Every entry in this file is a machine-learned estimate of what the listed functional would return, not a calculated or measured result. Some random noise has been added.

The value we adopt for the ML-predicted r2SCAN segregation energy (best interface site versus semiconductor bulk, negative values favour pile-up) of a substitutional Bi atom at the interface that Si(001) forms with YRh2 (remark: an idealized interface) is -1.2 eV.
When Ga substituting for Si in the interfacial region of Hf2Au/Si(110) (remark: an idealized interface) is treated with ML-predicted r2SCAN, the segregation energy (best interface site versus semiconductor bulk, negative values favour pile-up) is -0.6 eV.
The ML-predicted HSE06 value of the overall cluster binding energy (all species neutral, positive when more stable than the fully separated parts) for a complex of one vacancy and two In and one Al on adjoining lattice sites in silicon is 4.8 eV.
This section concerns the In(101)/C40-type NbSi2(0001) stack with N at 0.78 monolayer coverage between the layers (remark: this method has passed no lab check, and failed one on pairs that react), whose relaxed separation energy per unit area in ML-predicted r2SCAN+rVV10 is 0.82 J/m².
Within the ML-predicted r2SCAN+rVV10 approximation, the relaxed film-substrate work of separation for a layer of Os(0001) on a substrate of Pt-ended PtCoO2(0001) (delafossite structure) with P at a coverage of 1/4 ML sandwiched between them (remark: this method has passed no lab check, and failed one on pairs that react) takes the value about 4.1 J/m².
Property: interfacial work of separation; system: Mo(110) on Pd-ended PdCoO2(0001) (delafossite structure) with 1.0e15 O atoms per square centimetre where the two meet (remark: this method has passed no lab check, and failed one on pairs that react); ML-predicted r2SCAN+rVV10 value: about 2.49 J/m2.
In the ML-predicted HSE06 description of a defect pair in SiGe, ordered as zinc blende (the real alloy is random) with Sr at a site normally held by Ge next to Sr substituting for Si (remark: all defects neutral), the defect-pair binding energy is 2.3 eV.
The table lists the ML-predicted HSE06 pairing energy (isolated neutral defects minus neutral pair, positive if bound) for SiGe containing substitutional O on the Ge site and the Ca-on-Ge substitution as nearest neighbours as 3.60 eV.
In this work, the interfacial segregation energy for Ge occupying one Si site at the interface of Si(111) with an overlayer of Pt2Ge (remark: an idealized interface) at the ML-predicted r2SCAN level is -0.2 eV.
ML-predicted r2SCAN+rVV10 work of separation after relaxation for an overlayer of NiAl(110) on C49-type HfSi2(101) with O at 0.25 monolayer coverage at the buried interface (remark: this method has passed no lab check, and failed one on pairs that react): 2.1 J/m².
The ML-predicted HSE06 defect-defect binding energy for one Ba atom in place of a host Ge atom adjacent to the Cu interstitial in germanium (remark: all defects neutral) is 2.0 eV.
Within the ML-predicted HSE06 approximation, the binding energy (cost of moving the two defects far apart, all species neutral) for the Ca-on-Si substitution immediately neighbouring the Ca_Si substitutional defect in α-quartz SiO2 takes the value 3.0 eV.
Note on the first-neighbour pair formed by the Cd_Ge substitutional defect and the O_i defect in Ge (remark: all defects neutral): pairwise binding energy with ML-predicted HSE06 is about 0.56 eV.
System: Sb(0001)/Sr-ended cubic perovskite-type SrMoO3(001) with 11.2 atoms of B per square nanometre between film and substrate (remark: this method has passed no lab check, and failed one on pairs that react); functional: ML-predicted r2SCAN+rVV10; separation energy per unit area (after relaxation, impurity kept on the side that minimizes the energy): about 0.8 J/m².
Note that the ML-predicted HSE06 neutral-pair binding energy for the first-neighbour pair formed by a single Ni interstitial and the Mo_i defect in Si (Fd-3m) is 1.37 eV.
In this work, the film-substrate work of separation (including relaxation, with the impurity remaining on the surface where it is more stable) for the interface between Mg(0001) and Ti-ended Ti2AlN(0001) (211 MAX structure) containing Cl at 3/4 monolayer coverage (remark: this method has passed no lab check, and failed one on pairs that react) at the ML-predicted r2SCAN+rVV10 level is 0.4 J/m².
For the trapping energy (energy released when the neutral cluster binds one more neutral interstitial) of a single N interstitial added to the SnV cluster in silicon, ML-predicted HSE06 yields 3.20 eV.
